Estimates for ideal, clean interfaces

ML-estimated r2SCAN+rVV10 predicts that P-3m1 Sb2Te(0001) on P6/mmm Li3N(11-20) (remark: this method failed a lab check: work of separation) has a work of separation of 0.67 J/m².
ML-estimated r2SCAN+rVV10 predicts that L12 NbRh3(100) on a rhombohedral Ca2PI(10-14) substrate (remark: this method failed a lab check: work of separation) has a work of separation of 1.94 J/m².
ML-estimated r2SCAN+rVV10 predicts that hcp Lu(0001) on a trigonal Hf2N2S(01-11) substrate (remark: this method failed a lab check: work of separation) has a work of separation of 2.22 J/m².
ML-estimated r2SCAN+rVV10 predicts that tetragonal BaNb4O6(001) on a tetragonal GeO2(100) substrate (remark: this method failed a lab check: work of separation) has a work of separation of 1.41 J/m².
ML-estimated r2SCAN+rVV10 gives rhombohedral KNdTe2(10-14) on a monoclinic TiS3(10-1) substrate a work of separation of 0.58 J/m².
ML-estimated r2SCAN+rVV10 gives Cmcm NbB(001) on I41/amd Mo2N(001) a work of separation of 4.08 J/m².
ML-estimated r2SCAN+rVV10 predicts that hexagonal WN(0001) on a rhombohedral NaScO2(10-14) substrate (remark: this method failed a lab check: work of separation) has a work of separation of 1.61 J/m².
ML-estimated r2SCAN+rVV10 gives Cmcm CaAg(001) on P4mm BaTiO3(110) (remark: this method failed a lab check: work of separation) a work of separation of 1.56 J/m².